Estimated by a model fitted to DFT

{"formula": "Cu(001) on YB2(10−11) (aluminium diboride structure)", "xc": "ML-predicted r2SCAN+rVV10", "remark": "this method has passed no lab check, and failed one on pairs that react", "ideal work of separation [J/m²]": 2.89}
{"formula": "Sr-terminated SrZrO3 (010) (orthorhombic perovskite structure) covered by Pb (111)", "xc": "ML-predicted r2SCAN+rVV10", "remark": "this method failed a lab check: a work of adhesion's change between two substrates", "ideal work of separation [J/m²]": 0.61}
{"formula": "I-42m Cu2ZnGeS4(001) on R-3m KLaO2(10-14)", "xc": "ML-predicted r2SCAN+rVV10", "ideal work of separation [J/m²]": 0.91}
{"formula": "I4/mmm Ba2ZrO4(001) on P21/c As2Se3(010)", "xc": "ML-predicted r2SCAN+rVV10", "ideal work of separation [J/m²]": 0.45}